ML estimates for materials that may not exist:

## TaCrMg2O6 in P21/c, No. 14, (111) slab, from the bulk band edges
ML-r²SCAN+U results
VBM depth below vacuum: 6.6 eV